Values estimated by a neural network for real and hypothetical materials

With ML-r²SCAN+rVV10, we obtain for Pt3Sn(111) on WSi2(110) (molybdenum disilicide structure) (remark: this method failed a lab check) an interfacial work of separation of 3.58 J/m².
Calculations on paired Ni-on-U and U-on-Ni antisites in UNiSr2O6 (Fm-3m) (charge: 0) with ML-r2SCAN yield a defect formation energy E_form of a closely spaced antisite pair of 3.39 eV.
With ML-r²SCAN+rVV10, we obtain for SnLi2Se3 (Cmc2_1) a G-modulus of 12.3 GPa.
Calculations on monolayer GaSe on TiS2 with ML-r²SCAN+rVV10 with HSE06 band edges (remark: this method failed a lab check) yield an E_c − E_F at the interface of 2.39 eV.
With ML-r²SCAN with HSE06's shift, we obtain for glassy Ge0.13As0.11S0.76 (remark: a learned potential made the glass; this method failed a lab check) a predicted Tauc gap of 2.40 eV.
Calculations on glassy Co0.73Ag0.11N0.08H0.08 (density 2.310 g/cm³) with ML-r²SCAN+rVV10 (remark: a learned potential made the glass) yield a ΔE_form of 0.32 eV/atom.
With ML-r2SCAN, we obtain for a (001)-oriented AlBe2PN4 surface (P2/c) (from the bulk band edges) an E_vac − E_VBM of 6.48 eV.
With ML-r2SCAN, we obtain for AlPdMgLi (P6_3mc) a plasma frequency of 6.90 eV.
Calculations on glassy Si0.52Al0.25P0.23O1.99 with ML-r2SCAN (remark: a learned potential made the glass) yield a total dielectric constant (electronic + ionic) of 4.31.
Calculations on GaInCaSrSe5 (Cmc2_1) with ML-HSE06 yield a predicted E_g of 1.89 eV.
Calculations on a neutral O vacancy in WCrSr2O6 double perovskite (I4/m) (O-rich) with ML-PBEsol yield an E_form of 5.61 eV.
With ML-r2SCAN, we obtain for a-Al₀.₄₇Ge₀.₃₇Mg₀.₁₆Ox (remark: a learned potential made the glass) a total dielectric constant (electronic + ionic) of 8.7.
With ML-r2SCAN, we obtain for MnSi on top of Cd2SeTe(001) a specific interface energy γ_i of 2.06 J/m².
With ML-r²SCAN+rVV10, we obtain for a (131)-oriented Fr4SF2 surface (Cmmm) an E_vac − E_VBM of 2.21 eV.
With an ML model of the study of a defect (r²SCAN, against HSE06's band edges, with one trapped carrier's self-interaction removed), we obtain for a substitutional O impurity at the H site in H16C17SN8 (P-1) (remark: further charges may be stable) a defect formation energy (DFE) with E_F at the center of the band gap, under defect-favoring growth conditions of 1.50 eV.
With ML-r2SCAN, we obtain for Al3Sb2Te3Se3 (R-3m) a G-modulus of 11.2 GPa.